Estimates for ideal, clean interfaces

Compound; Theory; Work per unit area to separate the interface into two free surfaces [J m-2]
P2_13 PtAl(111)/P6/mmm YGa2(0001); ML-estimated r2SCAN+rVV10; 4.1